# Predictions of a model fitted to DFT (not simulated directly)

Crystal & Space group & Case & Method & Remark & Result \\
\hline
K3NbPo3 & C2/c & interstitial Al & an ML model of the study of a defect (r2SCAN+rVV10, against HSE06's band edges) & further charges may be stable & defect's formation energy in mid-gap, under the growth that favours it 2.32 eV \\
Rb4MgU3N8 & R-3m & - & ML-r²SCAN & - & formation energy -1.01 eV per atom \\
KRbSiF6 & C2221, no. 20 & - & ML-r²SCAN & - & hole mass 22.2 m_e \\
CuLaCa2 & P4mm, no. 99 & point defect Vac_{Cu}^{×}, in the copper-rich limit & ML-r²SCAN & - & formation energy 0.50 eV \\
Cu4NiYb(110) slab & F-43m, no. 216 & - & ML-GGA-PBEsol & - & work function 3.94 eV \\
RuCu2Zr4O7 & C2/m, no. 12 & - & ML-r2SCAN+rVV10 & - & estimated band gap 0.00 eV \\
BiPd5Mg2 & P-1, no. 2 & - & ML-r²SCAN & - & estimated band gap 0.00 eV \\
Al0.6875Ga0.3125N/In0.25Al0.75N on AlN(0001) & - & - & ML-HSE06 + spin-orbit coupling & this method failed a lab check & electron barrier from the first layer into the second -0.93 eV \\
Mo6Ga31 & P-1 & - & ML-r²SCAN & - & shear modulus 57 GPa \\
Ba3PtZrSe2S4 & P21/c & K on Ba's site & an ML model of the study of a defect (r2SCAN, against HSE06's band edges, with one trapped carrier's self-interaction removed) & further charges may be stable & defect's formation energy in mid-gap, under the growth that favours it 0.01 eV \\
yttrium monotelluride & Cmcm, no. 63 & - & ML-r²SCAN & - & estimated band gap 0.00 eV \\
Ti6Bi7AcO24 & P1, no. 1 & - & ML-r²SCAN & - & estimated band gap 2.81 eV \\
C3H10CdCl3N & Pnma, no. 62 & - & ML-r2SCAN+rVV10 & - & formation energy -0.51 eV per atom \\
In2SbP & P-4m2, no. 115 & interstitial indium diffusion, ion charge: 3, path: the easiest & ML-HSE06 on a learned potential's paths & - & migration barrier 0.61 eV \\
CaCO3·H2O & Cmcm, no. 63 & - & ML-r²SCAN & - & static dielectric constant 6.18 \\
SiI2 & P63/m & interstitial H & an ML model of the study of a defect (r2SCAN+rVV10, against HSE06's band edges) & further charges may be stable & defect's formation energy in mid-gap, under the growth that favours it 1.57 eV \\
glassy 88.7SiO2–8.2MgO–3.1Y2O3 (mol%) & - & - & ML-r²SCAN & a learned potential made the glass & formation energy -2.95 eV/atom \\
cubic germanium (111) with a trigonal magnesium chloride (0001) overlayer, coincidence cell 3 & - & - & ML-r2SCAN+rVV10 & this method failed a lab check & work of separation 0.23 J/m² \\
trigonal silicon nitride (10-10) with a cubic rubidium iodide (100) overlayer & - & - & ML-r2SCAN+rVV10 & this method failed a lab check & work of separation 0.86 J/m² \\
glassy Si0.76Ta0.17Ti0.07O1.064N0.68 & - & - & ML-HSE & a learned potential made the glass & estimated gap with tail states 3.13 eV \\
crystalline WZr/a-ZrO2 & - & - & ML-r²SCAN & a learned potential made the glass; this method failed a lab check & effective work function 3.65 eV \\
TiCoLa2S5 & Pnnm, no. 58 & - & ML-HSE & - & electronic permittivity 9.1 \\
Ga4BiLi7O12 & P-1, no. 2 & - & ML-r2SCAN+rVV10 & - & mean electron effective mass 0.62 electron masses \\
TcCoBa2O6 & P3, no. 143 & - & ML-r2SCAN+U & without LO-TO splitting & highest zone-center phonon frequency 737 cm⁻¹ \\
CrZnNaF6 & P-31c, no. 163 & - & ML-r2SCAN+U & - & hole mass 30.7 m_e \\
Al3CsSb2Te2(112) slab & I-4m2, no. 119 & from the bulk band edges & ML-r2SCAN+rVV10 & - & ionization potential 4.82 eV \\
AgPd2Po4 & Fd-3m & - & ML-r²SCAN & - & plasma frequency 3.57 eV \\
Pd3Ta/a-HfO2 & - & - & ML-r²SCAN & a learned potential made the glass; this method failed a lab check & effective work function 4.31 eV \\
dicalcium germanide(10-11) slab & P-62m, no. 189 & - & ML-r²SCAN & - & surface energy 0.78 J/m² \\
CuGd3SiS7 & P63, no. 173 & at T = 300 K & ML-r2SCAN+rVV10 & - & isotopically pure lattice thermal conductivity 2.56 W/(m K) \\
glassy 36.5Al2O3–22.2Sc2O3–27SiO2–14.3TiO2 (mol%) & - & - & ML-HSE & a learned potential made the glass & estimated gap with tail states 4.71 eV \\
glassy Si62Hf38 & - & - & ML-r²SCAN & a learned potential made the glass; the modulus is about 15% above a fully relaxed glass's & Young's modulus 137 GPa \\